Within an ML model of a dielectric-dependent hybrid with spin–orbit coupling, the β-AlGa0.5In0.5O3–β-In0.5Al1.5O3 heterointerface on β-AlGaO3(001) (remark: this method failed a lab check) is found to have a ΔE_v (β-AlIn0.5Ga0.5O3 relative to β-Al1.5In0.5O3) of 0.30 eV. LaYSiS5 [Pmc21] was studied in ML-r²SCAN and r²SCAN+rVV10, where its ε(0) equals 14.4. VFe4As3O16 [R-3m] was studied in ML-r²SCAN+U and HSE06, where its ε(0) equals 14.5. NiCo9Be2 [P4/mmm] was studied in ML-r²SCAN, where its ΔH_f equals -0.02 eV/atom. BaRhAgSb2 [P4/nmm] was studied in ML-r²SCAN, where its estimated band gap E_g equals 0.00 eV. Within ML-HSE06, amorphous As43Y36Ta21 oxide (remark: a learned potential made the glass) is found to have an estimated band gap (tail states included) of 4.86 eV. Within ML-r²SCAN, the RhTi/a-Al2O3 interface (remark: a learned potential made the glass; this method failed a lab check) is found to have a metal gate effective work function of 4.00 eV. Within ML-r²SCAN, an amorphous SiO2/HfO2 stack with an oxide layer whose cations are 75% holmium and 25% rubidium (remark: a learned potential made the glass; this method failed a lab check; the HfO2 is largely crystalline) is found to have a threshold voltage shift ΔV_th of -0.762 V.